Estimated by a model fitted to DFT

estimated HSE06 run on zinc-blende SiGe, H_i–Sb_Si complex, compositionally ordered alloy (remark: shallow levels aren't counted) finished: (2+/0) transition level above the valence band = 0.06 eV
estimated HSE06 run on wurtzite AlN (space group P63mc), Ca on Al's site next to interstitial Cr (remark: shallow levels aren't counted) finished: (2+/1+) double donor level above the valence band = 1.02 eV
estimated HSE06 run on 4H-carborundum, Mg_Si–In_Si complex (remark: shallow levels aren't counted) finished: (2-/3-) triple acceptor level above the valence band = 1.82 eV
surrogate HSE06 run on diamond cubic Si (space group Fd-3m), interstitial Fe next to interstitial Fe (remark: shallow levels aren't counted) finished: (1+/0) donor level above the valence band = 0.73 eV
estimated HSE06 run on indium gallium zinc oxide (space group P2/m), Na_Ga–Ba_In complex, compositionally ordered alloy (remark: shallow levels aren't counted) finished: (2-/3-) triple acceptor level above the valence band = 1.58 eV
ML-predicted HSE06 run on rhombohedral lanthanum aluminium oxide (space group R-3c), Mn_i–Mg_La complex (remark: shallow levels aren't counted) finished: (2+/1+) double donor level above the valence band = 2.06 eV
ML-predicted HSE06 run on gallium mononitride, Ni_i–Zr_Ga complex (remark: shallow levels aren't counted) finished: (3+/2+) triple donor level above the valence band = 0.23 eV
ML-HSE06 run on germanium, Li_i–Bi_Ge complex (remark: shallow levels aren't counted) finished: (2+/0) transition level above the valence band = 0.58 eV
ML-predicted HSE06 run on rutile SnO2 (space group P42/mnm), C on O's site next to Mo on Sn's site (remark: shallow levels aren't counted) finished: (6+/4+) transition level above the valence band = 0.83 eV
ML-HSE06 run on hafnium(IV) oxide (space group Pca21), N_i–B_Hf complex (remark: shallow levels aren't counted) finished: (0/1-) acceptor level above the valence band = 3.09 eV
ML-predicted HSE06 run on quartz (silicon(IV) oxide) (space group P3221), N_i–Nb_Si complex (remark: shallow levels aren't counted) finished: (3+/2+) triple donor level above the valence band = 0.17 eV
ML-estimated HSE06 run on bixbyite diindium trioxide (space group Ia-3), Cr_i–S_O complex (remark: shallow levels aren't counted) finished: (3+/2+) triple donor level above the valence band = 1.28 eV
ML-HSE06 run on hafnium zirconate (space group Pc), F_i–Sr_Hf complex, compositionally ordered alloy (remark: shallow levels aren't counted) finished: (1-/3-) transition level above the valence band = 1.86 eV
ML-estimated HSE06 run on hexagonal lanthanum sesquioxide (space group P-3m1), Fe_i–Se_O complex (remark: shallow levels aren't counted) finished: (2+/1+) double donor level above the valence band = 2.65 eV
surrogate HSE06 run on alpha-aluminum(III) oxide (space group R-3c), Mn_i–Mn_i complex (remark: shallow levels aren't counted) finished: (3+/2+) triple donor level above the valence band = 2.68 eV
ML-predicted HSE06 run on h-boron nitride, Sr_B–As_B complex (remark: shallow levels aren't counted) finished: (1-/2-) double acceptor level above the valence band = 5.27 eV
ML-HSE06 run on diamond (carbon), Ni_i–P_C complex (remark: shallow levels aren't counted) finished: (2+/1+) double donor level above the valence band = 0.81 eV
estimated HSE06 run on monoclinic ZrO2 (space group P21/c), C on Zr's site next to interstitial N (remark: shallow levels aren't counted) finished: (1-/2-) double acceptor level above the valence band = 3.58 eV
ML-predicted HSE06 run on indium monophosphide, P_In–As_In complex (remark: shallow levels aren't counted) finished: (1+/0) donor level above the valence band = 1.1 eV
surrogate HSE06 run on 2H-tungsten(IV) selenide, Cl_Se–Be_W complex (remark: shallow levels aren't counted) finished: (0/1-) acceptor level above the valence band = 0.24 eV
ML-estimated HSE06 run on β-gallium sesquioxide (space group C2/m), Li_i–Na_Ga complex (remark: shallow levels aren't counted) finished: (2+/1+) double donor level above the valence band = 0.32 eV
surrogate HSE06 run on hafnon (hafnium(IV) silicate), C_i–In_Hf complex (remark: shallow levels aren't counted) finished: (0/1-) acceptor level above the valence band = 4 eV
surrogate HSE06 run on bromellite (beryllium monoxide), P_Be–Li_Be complex (remark: shallow levels aren't counted) finished: (2+/0) transition level above the valence band = 3.83 eV
ML-estimated HSE06 run on 2H-WS2 (space group P63/mmc), Cl on S's site next to a vacancy of S (remark: shallow levels aren't counted) finished: (1+/0) donor level above the valence band = 0.49 eV
surrogate HSE06 run on cubic yttrium sesquioxide (space group Ia-3), Mn_i–Te_O complex (remark: shallow levels aren't counted) finished: (2+/1+) double donor level above the valence band = 2.66 eV
ML-HSE06 run on fluorite calcium difluoride, Y_Ca–Hf_Ca complex (remark: shallow levels aren't counted) finished: (1+/0) donor level above the valence band = 8.58 eV
surrogate HSE06 run on gallium monophosphide, Fe_i–S_P complex (remark: shallow levels aren't counted) finished: (2+/1+) double donor level above the valence band = 0.59 eV
surrogate HSE06 run on wurtzite ZnO (space group P63mc), interstitial Ni next to interstitial vanadium (V, which isn't a vacancy) (remark: shallow levels aren't counted) finished: (1+/0) donor level above the valence band = 2.47 eV
estimated HSE06 run on zircon (ZrSiO4), Re_Si–Ba_Si complex (remark: shallow levels aren't counted) finished: (3+/2+) triple donor level above the valence band = 1.35 eV